Estimates from a network trained on simulations for real and hypothetical materials

With an ML model of a dielectric-dependent hybrid + spin-orbit coupling, we obtain for the LaGaO$_3$/PbSn$_{0.5}$Ti$_{0.5}$O$_3$ heterojunction, pseudomorphic on BiScO$_3$(001) (remark: this method failed a lab check) an E$_c$(PbSn$_{0.5}$Ti$_{0.5}$O$_3$) - E$_c$(LaGaO$_3$) of -1.4 eV.
Calculations on RhAg$_2$Si$_3$ (P$\bar{3}$m1, #164) with ML-r2SCAN meta-GGA yield a ħω_p of 5.2 eV.
With ML-r2SCAN meta-GGA, we obtain for amorphous SiO2/HfO2 with an oxide layer of 50% Rb and 50% La, at 10.9×10¹⁴ cations/cm² (remark: a learned potential made the glass; this method failed a lab check; the HfO2 is largely crystalline) a V$_{th}$ shift of -1.38 V.
With ML-r2SCAN meta-GGA, we obtain for the (010) surface of Ca5Al4 (C2/m) a workfunction of 3.1 eV.
Calculations on crystalline Ir$_3$Pt/Al$_2$O$_3$ with ML-r2SCAN meta-GGA (remark: a learned potential made the glass; this method failed a lab check) yield an eWF of 5.5 eV.
Calculations on the (001) surface of LiErO2 (P21/c) with ML-r2SCAN meta-GGA (remark: 4f levels left out) yield an ionization energy of 5.1 eV.
Calculations on Fr$_2$Sr$_3$IBr$_4$Cl$_3$ (P2/m, #10) with ML-r²SCAN+rVV10 yield an effective mass of electrons of 0.4 m₀.
Calculations on amorphous Se$_{42}$Ge$_{34}$Sb$_{24}$ with ML-r²SCAN with HSE06's shift (remark: a learned potential made the glass; this method failed a lab check) yield an estimated Tauc gap energy E$_T$ of 0.6 eV.
Calculations on Mn$_2$CoHg (P4/mmm, #123) with ML-r2SCAN meta-GGA yield a formation enthalpy of 0.0 eV per atom.
Calculations on Sb(0001)/Cd$_2$SiO$_4$(101) [Pnma] with ML-r²SCAN+rVV10 with HSE06 band edges (remark: this method failed a lab check) yield an E$_c$ − E$_F$ at the interface of 1.3 eV.
Calculations on Ni$_3$Pt/HfO$_2$ with ML-r2SCAN meta-GGA (remark: a learned potential made the glass) yield a rigid work of separation of 2.0 J/m2.
With ML-DD-RSH-CAM, we obtain for Al$_\text{Sn}$ in SnF$_4$ (tin(IV) fluoride) (I4/mmm, #139) (remark: further charges may be stable) a (0/-1) CTL above the VBM of 4.4 eV.
Calculations on Pb$_2$HfPoO$_6$ (C2/m, #12) with ML-HSE06 hybrid DFT yield a formation enthalpy of -1.7 eV per atom.
With ML-r²SCAN with HSE06 band edges, we obtain for Si$_\text{Ga}$ in Lu$_5$GaS$_9$ (P$\bar{1}$, #2) (defect formation energy minimized over growth conditions) (remark: further charges may be stable) a defect formation energy E^f for a mid-gap Fermi level of 0.0 eV.
Calculations on C$_{30}$H$_{28}$B$_2$N$_2$O$_4$ (P$\bar{1}$, #2) with ML-r²SCAN+rVV10 yield a formation enthalpy of -0.2 eV per atom.
Calculations on amorphous SiO$_2$-B$_2$O$_3$-Al$_2$O$_3$-Li$_2$O (molar ratio 73.4:15.2:8.2:3.2) with ML-r²SCAN with HSE06's shift (remark: a learned potential made the glass; this method failed a lab check) yield an estimated Tauc gap energy E$_T$ of 7.5 eV.
Calculations on the AuAsO$_3$(110) surface (Pnna, #52) (from the bulk band edges) with ML-HSE06 hybrid DFT yield an ionization energy of 7.2 eV.
Calculations on the (010) surface of FePd2Se2 (Ibam) with ML-r2SCAN meta-GGA yield a surface formation energy of 0.4 J/m2.
Calculations on TiCu$_2$Al/3C-SiC(110) with ML-r2SCAN meta-GGA yield an interface energy per unit area of 2.1 J/m2.
With ML-HSE06 hybrid DFT, we obtain for Mg$_4$Si (I4/m, #87) an estimated E$_{gap}$ of 0.0 eV.
Calculations on BaO(100) grown on InGaAs$_2$(112) [zincblende (110)] with ML-r²SCAN+rVV10 with HSE06 band edges yield an E$_v$(BaO) - E$_v$(InGaAs$_2$) of -1.4 eV.
With ML-r²SCAN+rVV10 with HSE06 band edges, we obtain for Ta(110) on top of PbO(001) (litharge type) an E$_c$ − E$_F$ at the interface of 0.5 eV.
With ML-HSE06 hybrid DFT, we obtain for FeTeAt (Imm2) an estimated E$_{gap}$ of 1.3 eV.
With ML-HSE06 + spin-orbit coupling, we obtain for In0.3125Ga0.6875P0.25Sb0.75/Al0.6875Ga0.3125Sb on InP0.5625Sb0.4375(001) (remark: this method failed a lab check) an E$_v$(In$_{0.3125}$Ga$_{0.6875}$P$_{0.25}$Sb$_{0.75}$) - E$_v$(Al$_{0.6875}$Ga$_{0.3125}$Sb) of 0.2 eV.
Calculations on the Fe$_2$V$_6$Y(311) surface (Fm$\bar{3}$m, #225) with ML-r2SCAN meta-GGA yield a surface formation energy of 2.0 J/m2.
Calculations on Mg$_3$Bi (Pm$\bar{3}$m, #221) with ML-r²SCAN, quasi-harmonic to first order yield a mean linear thermal expansion coefficient at room temperature from r2SCAN of 26 ×10⁻⁶ K⁻¹.
Calculations on amorphous La0.6Mg0.4O1.3 on 4H-SiC with ML-r²SCAN with hybrid band edges (remark: a learned potential made the glass; this method failed a lab check) yield a ΔE$_c$ (La$_{0.6}$Mg$_{0.4}$O$_{1.3}$ relative to 4H-SiC) of 0.2 eV.
With ML-r2SCAN meta-GGA, we obtain for La$_3$Sc (P$\bar{6}$m2, #187) a ħω_p of 2.9 eV.
With ML-r2SCAN meta-GGA, we obtain for Ca$_2$La$_2$O$_5$ (C2/m, #12) a hole effective mass of 2.3 m₀.
With ML-r2SCAN meta-GGA, we obtain for Hf4Ti8Mn3CoIr2 (Cm) an estimated E$_{gap}$ of 0.0 eV.
With ML-r2SCAN meta-GGA, we obtain for Ir3V on amorphous SiO2 (remark: a learned potential made the glass; this method failed a lab check) an eWF of 4.7 eV.
Calculations on Ag diffusing interstitially in AgInTe$_2$ (silver indium telluride) (I$\bar{4}$2d, #122) (ion charge: 1, path: the easiest) with ML-r²SCAN+rVV10 on a learned potential's paths yield an activation energy for migration of 0.2 eV.